Estimates for ideal, clean interfaces

At the ML-predicted r2SCAN+rVV10 level, HoS (100) [Fm-3m] covered by SrRuO3 (010) [Pnma] shows a work of separation of 4.4 J m⁻².
At the ML-predicted r2SCAN+rVV10 level, Mo5Ge3 (110) [I4/mcm] covered by TiAl (101) [P4/mmm] shows a work of separation of 3.7 J m⁻².
At the ML-predicted r2SCAN+rVV10 level, Cu (111) in contact with Y2Si2O7 (111) (thortveitite structure) (remark: this method failed a lab check: a work of adhesion's change between two substrates) shows a work of separation of 0.8 J m⁻².
At the ML-predicted r2SCAN+rVV10 level, Fm-3m Ag(110) on Cmcm SrSn(010) shows a work of separation of 1.2 J m⁻².
At the ML-predicted r2SCAN+rVV10 level, GaN (11-20) [P6_3mc] covered by Ni2Ge (001) [Pnma] (remark: this method failed a lab check: work of separation) shows a work of separation of 2.1 J m⁻².
At the ML-predicted r2SCAN+rVV10 level, PtAs2 (110) [Pa-3] covered by TaB2 (10-11) [P6/mmm] (remark: this method failed a lab check: work of separation) shows a work of separation of 2.2 J m⁻².
At the ML-predicted r2SCAN+rVV10 level, Pt2Ge (10-10) [P-62m] covered by TiB2 (10-12) [P6/mmm] shows a work of separation of 4.1 J m⁻².
At the ML-predicted r2SCAN+rVV10 level, Ca3AsN (100) [Pnma] covered by CuGaS2 (110) [I-42d] shows a work of separation of 1.2 J m⁻².
According to ML-predicted r2SCAN+rVV10, BaAg2 (011) [Imma] covered by MoSi2 (001) [I4/mmm] has a work of separation of 1.8 J m⁻².
According to ML-predicted r2SCAN+rVV10, C (100) [Fd-3m] covered by Ca3Ti2O7 (100) [Cmc2_1] has a work of separation of 2 J m⁻².
At the ML-predicted r2SCAN+rVV10 level, ScAlN2 (110) [Pmc2_1] [wurtzite (10-10)] covered by Mo5Ge3 (110) [I4/mcm] (remark: this method failed a lab check: work of separation) shows a work of separation of 2.2 J m⁻².
According to ML-predicted r2SCAN+rVV10, Li (110) in contact with Ta-ended Ta2N (0001) (ε-Fe2N structure) (remark: this method has passed no lab check, and failed one on pairs that react) has a work of separation of 2.3 J m⁻².
At the ML-predicted r2SCAN+rVV10 level, Fm-3m Th(110) on P3221 SiO2(10-10) (remark: this method failed a lab check: work of separation) shows a work of separation of 2.9 J m⁻².
According to ML-predicted r2SCAN+rVV10, WB2 (0001) [P6_3/mmc] covered by Pd3S (111) [Cmcm] has a work of separation of 4.4 J m⁻².
According to ML-predicted r2SCAN+rVV10, Tl (0001) in contact with Y-ended YB2 (11−21) (aluminium diboride structure) (remark: this method has passed no lab check, and failed one on pairs that react) has a work of separation of 1.3 J m⁻².
At the ML-predicted r2SCAN+rVV10 level, MoO3 (100) [Pnma] covered by Mg (10-10) [P6_3/mmc] (remark: this method failed a lab check: work of separation) shows a work of separation of 3.2 J m⁻².
At the ML-predicted r2SCAN+rVV10 level, YGe (010) [Cmcm] covered by RuAl (100) [Pm-3m] shows a work of separation of 4 J m⁻².
According to ML-predicted r2SCAN+rVV10, TiAlN2 (001) [P4/mmm] [rock salt (100)] covered by Ir (100) [Fm-3m] has a work of separation of 4.1 J m⁻².
At the ML-predicted r2SCAN+rVV10 level, CuScS2 (11-20) [P3m1] covered by RbF (100) [Fm-3m] shows a work of separation of 0.8 J m⁻².
According to ML-predicted r2SCAN+rVV10, SnO2 (110) [P4_2/mnm] covered by LaPd3 (110) [Pm-3m] (remark: this method failed a lab check: work of separation) has a work of separation of 2.1 J m⁻².
At the ML-predicted r2SCAN+rVV10 level, LiAlGe (110) [F-43m] covered by YB2 (10-11) [P6/mmm] (remark: this method failed a lab check: work of separation) shows a work of separation of 1.8 J m⁻².
According to ML-predicted r2SCAN+rVV10, Ca(001) on MoO2(−101) (tugarinovite structure) (remark: this method has passed no lab check, and failed one on pairs that react) has a work of separation of 2.5 J m⁻².
According to ML-predicted r2SCAN+rVV10, Pca21 ZrO2(210) on Pca21 HfO2(210) has a work of separation of 2.4 J m⁻².
At the ML-predicted r2SCAN+rVV10 level, PrMg (110) [Pm-3m] covered by La2BiO2 (103) [I4/mmm] shows a work of separation of 1.4 J m⁻².